ML estimates for real and hypothetical materials (not simulated directly):

[ML-r2SCAN meta-GGA] Sr2Zn4AlSi3 in #115: 66 component of the elastic stiffness tensor in Voigt notation = 43.1 GPa
[ML-r2SCAN meta-GGA] ordered MgTe1.5Se0.5 in #6: 66 component of the elastic stiffness tensor in Voigt notation = 16.6 GPa